Estimates for ideal, clean interfaces

I4/mmm Gd2BiO2(101) on I41/amd YSi2(001)
functional: estimated r²SCAN+rVV10
W_sep: 1.06 J m⁻²

tetragonal Mo5Ge3(100)/hexagonal MoC(11-20) interface
functional: estimated r²SCAN+rVV10
W_sep: 2.83 J m⁻²

tetragonal MoSi2(001)/trigonal MgI2(01-11) interface
functional: estimated r²SCAN+rVV10
remark: this method failed a lab check: work of separation
W_sep: 0.47 J m⁻²

R32 Ni3S2(21-31) on Pnma MoO3(100)
functional: estimated r²SCAN+rVV10
remark: this method failed a lab check: work of separation
W_sep: 0.25 J m⁻²

cubic ScPt3(100)/CaF2-type NiSi2(110) interface
functional: estimated r²SCAN+rVV10
W_sep: 3.83 J m⁻²

monoclinic LuNbO4(010)/trigonal MgI2(0001) interface
functional: estimated r²SCAN+rVV10
W_sep: 0.25 J m⁻²

TiN(001)/Mo2C(110) stack
functional: estimated r²SCAN+rVV10
remark: this method has passed no lab check, and failed one on pairs that react
W_sep: 2.98 J m⁻²

tetragonal Ta2Ni(110)/tetragonal Zr2Si(101) interface
functional: estimated r²SCAN+rVV10
W_sep: 4.47 J m⁻²

orthorhombic Al4CO4(110)/trigonal La2O3(0001) interface
functional: estimated r²SCAN+rVV10
W_sep: 1.54 J m⁻²

anticotunnite Cs2S(100)/orthorhombic Y3GaO6(110) interface
functional: estimated r²SCAN+rVV10
W_sep: 0.67 J m⁻²

Sr(111)/CaTiO3(100) stack
functional: estimated r²SCAN+rVV10
remark: this method failed a lab check: a work of adhesion's change between two substrates
W_sep: 1.17 J m⁻²

orthorhombic Pt2Ge3(100)/rhombohedral MoB2(10-11) interface
functional: estimated r²SCAN+rVV10
W_sep: 3.54 J m⁻²

cubic ThN(100)/half-Heusler ThNiSn(110) interface
functional: estimated r²SCAN+rVV10
remark: this method failed a lab check: work of separation
W_sep: 1.79 J m⁻²

hexagonal Tm(10-11)/antifluorite Rh2P(111) interface
functional: estimated r²SCAN+rVV10
W_sep: 3.97 J m⁻²

hexagonal MoP(10-10)/cubic Lu2Ti2O7(100) interface
functional: estimated r²SCAN+rVV10
remark: this method failed a lab check: work of separation
W_sep: 1.1 J m⁻²

L12 NbRh3(100)/B2 NdHg(100) interface
functional: estimated r²SCAN+rVV10
W_sep: 4.18 J m⁻²

tetragonal SnO(001)/tetragonal CaMoO4(101) interface
functional: estimated r²SCAN+rVV10
W_sep: 0.32 J m⁻²

rhombohedral LaCuO2(11-20)/hexagonal SrAgP(10-12) interface
functional: estimated r²SCAN+rVV10
W_sep: 0.94 J m⁻²

tetragonal Zr5Te4(100)/cubic Laves phase NdMg2(110) interface
functional: estimated r²SCAN+rVV10
W_sep: 1.2 J m⁻²

Pnma PtGe(011) on R-3m TlErS2(0001)
functional: estimated r²SCAN+rVV10
remark: this method failed a lab check: work of separation
W_sep: 0.38 J m⁻²

Ce(111)/TiSi(210) stack
functional: estimated r²SCAN+rVV10
remark: this method has passed no lab check, and failed one on pairs that react
W_sep: 2.54 J m⁻²

orthorhombic PtGe2(010)/cubic CdTe(100) interface
functional: estimated r²SCAN+rVV10
remark: this method failed a lab check: work of separation
W_sep: 0.63 J m⁻²

Pm-3m CoGa(110) on P2/c ZnWO4(010)
functional: estimated r²SCAN+rVV10
remark: this method failed a lab check: work of separation
W_sep: 0.79 J m⁻²

rhombohedral RbDyO2(10-14)/hexagonal MgTe(10-10) interface
functional: estimated r²SCAN+rVV10
W_sep: 0.79 J m⁻²

orthorhombic InS(100)/tetragonal AgLaOS(102) interface
functional: estimated r²SCAN+rVV10
W_sep: 0.85 J m⁻²

CsCl-type HoMg(100)/trigonal TiSe2(0001) interface
functional: estimated r²SCAN+rVV10
W_sep: 2.38 J m⁻²

NiAl(110)/Y2O3(110) stack
functional: estimated r²SCAN+rVV10
remark: this method failed a lab check: a work of adhesion's change between two substrates
W_sep: 1.29 J m⁻²

I-4 Cu2ZnGeTe4(001) on Pnma SrZrO3(010)
functional: estimated r²SCAN+rVV10
W_sep: 1.14 J m⁻²

β-Ta2N(0001)/bcc Cs(110) interface
functional: estimated r²SCAN+rVV10
W_sep: 1.54 J m⁻²

rhombohedral PdCoO2(01-12)/rhombohedral RbLaO2(0001) interface
functional: estimated r²SCAN+rVV10
remark: this method failed a lab check: work of separation
W_sep: 0.57 J m⁻²

face-centered cubic Au(100)/cubic ScSb(100) interface
functional: estimated r²SCAN+rVV10
W_sep: 1.9 J m⁻²

Im-3m Mo(110) on C2/c BiO2(111)
functional: estimated r²SCAN+rVV10
remark: this method failed a lab check: work of separation
W_sep: 5.69 J m⁻²